* MoZn4ScLiN6 (Pnma), Dy_Li center, in the growth that favours it most: ML-r2SCAN with HSE06 band edges (remark: further charges may be stable) formation energy with Fermi level in mid gap 1.08 eV